Estimated by a model fitted to DFT

formula & theory & remark & work of separation [J/m²] \\
\hline
Ba(110)–MoC(101̄1) interface & ML-predicted r2SCAN+rVV10 & this method has passed no lab check, and failed one on pairs that react & 1.8 \\